According to ML-r2SCAN, TaW3C4 (Cmmm, no. 65) has an elastic constant (C12) of 178 GPa.

According to ML-r2SCAN+rVV10, HfSe2S (P21/m, no. 11) has an elastic constant (C12) of 22 GPa.

According to ML-r2SCAN+rVV10, La6AsTe2S3 (C2/m, no. 12) has an elastic constant (C12) of 35 GPa.

According to ML-r2SCAN, Zr2Mn4Au3C3 (C2/c, no. 15) has an elastic constant (C12) of 89 GPa.

At the ML-r2SCAN level, In3Ru2Rh (P4/mmm, no. 123) shows an elastic constant (C12) of 129 GPa.

At the ML-r2SCAN level, Hf6Zr6Ti5Nb3Sn6 (C2/m) shows an elastic constant (C12) of 92 GPa.

At the ML-r2SCAN level, Sc2LiTiN4 (P2/m, no. 10) shows an elastic constant (C12) of 107 GPa.

According to ML-r2SCAN+U, Sr2InFeO6 (Fm-3m) has an elastic constant (C12) of 93 GPa.

According to ML-r2SCAN, CaTiN2 (P4/nmm, no. 129) has an elastic constant (C12) of 146 GPa.

According to ML-r2SCAN+rVV10, K4EuGe2Se6 (Cc, no. 9) has an elastic constant (C12) of 15 GPa.

According to ML-r2SCAN, Ba3GaN3HF (Pnma, no. 62) has an elastic constant (C12) of 36 GPa.

According to ML-r2SCAN, Sr15YbAl6 (I-42m, no. 121) has an elastic constant (C12) of 12 GPa.

According to ML-r2SCAN, Li2TiNbZn6Au6 (Pc, no. 7) has an elastic constant (C12) of 92 GPa.

According to ML-r2SCAN+rVV10, Ga3AsS3 (R3, no. 146) has an elastic constant (C12) of 23 GPa.

According to ML-r2SCAN, La4RuCd (F-43m) has an elastic constant (C12) of 38 GPa.

At the ML-r2SCAN level, BaIn3Ag3Au4 (P31c, no. 159) shows an elastic constant (C12) of 67 GPa.

According to ML-r2SCAN, Co3CuAl2 (P4/mmm, no. 123) has an elastic constant (C12) of 115 GPa.

At the ML-r2SCAN level, VLa(SeO3)4 (Fmmm, no. 69) shows an elastic constant (C12) of 24 GPa.

According to ML-r2SCAN, LuAgSn (P-62m, no. 189) has an elastic constant (C12) of 53 GPa.

At the ML-r2SCAN level, CaCuTeO6 (P312, no. 149) shows an elastic constant (C12) of 107 GPa.

At the ML-r2SCAN level, Sc5LaSn6 (Cmmm) shows an elastic constant (C12) of 41 GPa.

At the ML-r2SCAN level, Ag3ZrSe4 (P-43m) shows an elastic constant (C12) of 15 GPa.

According to ML-r2SCAN, Au2Ag2Sb (I4/mmm) has an elastic constant (C12) of 88 GPa.

At the ML-r2SCAN level, Sc5PdAu4 (P63/m, no. 176) shows an elastic constant (C12) of 92 GPa.

At the ML-r2SCAN level, SrY3Pt8 (P3m1) shows an elastic constant (C12) of 119 GPa.

At the ML-r2SCAN level, Ba2ZrSi2Pd2Ru3 (P-3m1) shows an elastic constant (C12) of 76 GPa.

At the ML-r2SCAN+U level, MgMnO2 (R-3m, no. 166) shows an elastic constant (C12) of 101 GPa.

At the ML-r2SCAN level, Ra2SmNbO6 (Fm-3m, no. 225) shows an elastic constant (C12) of 76 GPa.

At the ML-r2SCAN+rVV10 level, HfVSe4 (C2/m, no. 12) shows an elastic constant (C12) of 16 GPa.

According to ML-r2SCAN, Pd3Ga7 (Im-3m) has an elastic constant (C12) of 75 GPa.

At the ML-r2SCAN level, Y2Au3AgSi4 (P-4m2) shows an elastic constant (C12) of 83 GPa.

At the ML-r2SCAN+rVV10 level, SiHg6O8 (R-3) shows an elastic constant (C12) of 60 GPa.